Source of all values: a machine-learned model estimating the named method's output, not calculations or measurements. Some random noise has been added.

We report the ML-predicted r²SCAN solute segregation energy (energy with the dopant at its preferred interface site less that with it in the semiconductor) for interstitial B at the TiB₂/Si(111) interface (remark: an idealized interface) as -3.2 eV.
In the ML-predicted r2SCAN+rVV10 description of Sc₂O₃(110) covered first with F at a dose of 4.4e14 cm^-2 and then with Na(110) (remark: this method failed a lab check: a work of adhesion's change between two substrates), the relaxed work of separation is about 1.0 J m-2.
Result for a vacancy of O next to interstitial vanadium in α-Al2O3 (R-3c), ML-predicted HSE06 level, binding energy E_b (neutral defects, energy released on pairing): about 3.56 eV.
Checked the ML-predicted HSE06 attachment energy (one extra neutral interstitial joining a neutral cluster, positive if bound) for the complex formed when interstitial Al joins a vacancy decorated with four Mg on adjacent substitutional sites in diamond-cubic Ge (Fd-3m) and got 3.37 eV.
According to ML-predicted HSE06, the overall cluster binding energy (all species neutral, positive when more stable than the fully separated parts) for a vacancy decorated with two Sb and one Se on adjacent substitutional sites in diamond cubic Si (Fd-3m) equals 5.8 eV.
The ML-predicted r2SCAN+rVV10 functional places the relaxed separation work (lower of the values for leaving the impurity on the film or on the substrate) for La(001) in contact with Hf-terminated SrHfO₃(101) across an interface containing Cl at an areal density of 2.3 nm^-2 (remark: this method failed a lab check: a work of adhesion's change between two substrates) at 1.4 J m-2.
This section concerns the Hf_In-As_O associate in InGaZnO₄ (No. 10, ordered alloy), whose pair binding energy (neutral defects, positive means attraction) in ML-predicted HSE06 is 1.3 eV.
